At the ML-DFT-HSE06 level, Ca₃In₂O₆ (space group Pbam) shows a predicted band gap E_g of 3.5 eV.
According to ML-r2SCAN+rVV10 with HSE06 band edges, CsF(100)/hexagonal CdS(10-10) has a barrier height for holes going from the film to the substrate of -2.4 eV.
According to ML-DFT-r2SCAN, a (111)-oriented NNi₆Ge surface (space group Fm-3m) has a specific surface energy of 1.7 J m-2.
According to ML-r2SCAN+rVV10 with HSE06 band edges, CuZn(110)/rutile-structured TiO₂(110) has a barrier height Φ_Bn of 0.4 eV.